Estimates, from a fitted model

Columns: ML-estimated direct gap [electron volts]; ML-estimated bulk modulus [GPa]
C4H19Cs19Zn7B4Se19, 3.2 17.2
Ge0.05Sn0.95S, 1.3 33.9
Al0.4Ga0.6As, 2.0 76
MgGeAs2, 1.7 63
ZnSn4P4, 1.1 51
CoP3O9 (No. 220), 3.7 47.6
ZnCo2GeO4, 2.9 126
LiCd3GaS5, 3.3 55
Sr3In2As4, 0.9 46.3
Na2.9K0.1NbO4, 5.1 66
Hg3Se2F2, 3.0 40.3
(AlH3NH3)3Bi2I9, 2.8 10.3
In5Al4As10Ga, 1.5 67
Si0.93Pt0.07O2, 4.5 46.2
GeS0.2O0.8, 2.5 38.4
LaMoN3, 1.9 161
B0.98Fe0.02N, 4.7 222
Sr3Ge2Ag2Se8, 1.9 41.9
Cs7Bi4IBr18, 2.8 12.2
NbNSe, 1.2 85
La3CuSn0.8Sc0.2Se7, 2.0 54
Cs2AgBiBr5.6F0.4 (No. 225), 2.6 24.2
NaSi3Cl13, 7.0 9.3
Li2HfO3, 5.8 104
Pb0.96Ge0.04O (No. 62), 2.7 27.7
Ni0.49Cr0.51WO4, 2.4 190
CrF6, 3.8 11.2
Sr2TaBiO6, 3.5 125
CsBaPS4, 3.9 20.0
Cd0.94Cu0.06S, 2.2 59
PbZn6O10, 2.4 148
BaBrN, 3.5 32.4